compound & symmetry & theory & predicted VBM–CBM gap [eV] \\
\hline
AcBiO₂Se & P3m1, No. 156 & ML-HSE06 & 2.60 \\